Machine-learning estimates, not calculations

[ML-HSE06] zinc-blende GaAs, one C atom in place of a host As atom adjacent to Fe at an interstitial site: neutral binding energy = 1.29 eV
[surrogate HSE06] monoclinic ZrO2, S_O-F_i pair (remark: shallow levels aren't counted): ε(+1/-1) measured down from the conduction band edge = 2.61 eV
[estimated HSE06] ZnTe in F-43m, nearest-neighbour pair of substitutional C on the Zn site and the Cl_Te substitutional defect (remark: shallow levels aren't counted): charge transition level (+3/+1) below the conduction band minimum = 2.01 eV
[surrogate HSE06] diamond cubic Si, interstitial Si and one Nb atom in place of a host Si atom side by side: binding energy (positive if they attract) (Nb_Si(0) + Si_i(0) → Nb_Si–Si_i(0)) = 1.42 eV
[ML-HSE06] diamond, one Se atom in place of a host C atom adjacent to K at an interstitial site: binding energy (positive if they attract) (Se_C(0) + K_i(+1) + e⁻ → Se_C–K_i(0)) = 1.05 eV
[ML-predicted HSE06] 4H-SiC in P63mc, F at a C site next to K replacing a C atom: binding energy for all-neutral constituents = 4.74 eV
[ML-estimated HSE06] α-quartz SiO2, N on O's site next to Sc on Si's site (remark: shallow levels aren't counted): E(0/-1) − E_VBM = 3.2 eV
[ML-predicted HSE06] α-Al2O3 in R-3c, N on O's site next to interstitial Mn (remark: shallow levels aren't counted): transition level above valence band (-1/-2) = 7.62 eV
[ML-estimated HSE06] Y2O3, Cl on the O site paired with a O vacancy with charge +3, bixbyite: energy barrier for diffusion (excluding formation) = 1.8 eV
[ML-predicted HSE06] wurtzite GaN in P63mc, nearest-neighbor pair of the N vacancy and Si replacing a Ga atom: binding energy (attraction positive) for Si_Ga(+1) + v_N(+1) → Si_Ga–v_N(+2) = -0.93 eV
[ML-estimated HSE06] MoS2 in P63/mmc, -1 state of Ga in interstitial configuration, bulk 2H: long-range migration barrier = 1.18 eV
[estimated HSE06] c-In2O3, nearest-neighbour configuration of the Fe interstitial and one F atom in an interstitial position (remark: shallow levels aren't counted): +1/0 charge-state transition energy above the VBM = 2.24 eV
[ML-predicted HSE06] In0.5Ga0.5As, with In and Ga in alternate (001) planes (the real alloy is mostly random), Mo substituting for Ga paired with W on the In site (remark: shallow levels aren't counted): transition level for +2/+1 relative to the VBM = 0.27 eV
[ML-HSE06] baddeleyite-type HfO2, Sc on the Hf sublattice next to one K atom in an interstitial position (remark: shallow levels aren't counted): transition level below conduction band (+1/0) = 5.33 eV
[ML-predicted HSE06] wurtzite AlN, complex of an interstitial Ni atom and the Cl interstitial at nearest-neighbour separation (remark: shallow levels aren't counted): ε(+1/0) above the valence band maximum = 3.19 eV
[estimated HSE06] beta-Si3N4, complex of a B atom occupying a Si site and Zr substituting for Si (remark: shallow levels aren't counted): transition level above valence band (-2/-3) = 5.59 eV
[ML-predicted HSE06] zinc-blende AlAs, silver on the aluminum site paired with substitutional titanium on the aluminum sublattice: binding energy (positive if they attract) (Fermi level at the conduction band's bottom) = -0.01 eV
[surrogate HSE06] β-Ga2O3 in C2/m, substitutional C on the O sublattice next to a Ni interstitial: binding energy (positive if they attract) (C_O(-2) + Ni_i(0) → C_O–Ni_i(-2)) = 0.96 eV
[ML-HSE06] litharge-type SnO, Cl_O substitutional defect in the first coordination shell of an extra H atom between lattice sites: complex binding energy, Cl_O(+1) + H_i(+1) → Cl_O–H_i(+2) = -0.11 eV
[surrogate HSE06] A-type La2O3, Si on La's site next to interstitial Co: binding energy (positive if they attract) (Si_La(0) + Co_i(0) → Si_La–Co_i(0)) = 1.14 eV
[ML-estimated HSE06] B4 ZnO, Mo_Zn-Cu_i pair: binding energy (attraction positive) for Mo_Zn(+2) + Cu_i(+1) → Mo_Zn–Cu_i(+3) = -0.93 eV
[estimated HSE06] GeO2, P(i)(+3), α-quartz: migration barrier = 1.63 eV
[ML-predicted HSE06] zinc-blende BAs, first-neighbour pair formed by As substituting for B and Mo on the B sublattice (remark: shallow levels aren't counted): +1/0 ionization level above the VBM = 1.32 eV
[surrogate HSE06] cubic BN, Se_N bound to a nearest-neighbour N vacancy carrying total charge +2: diffusion barrier = 7.62 eV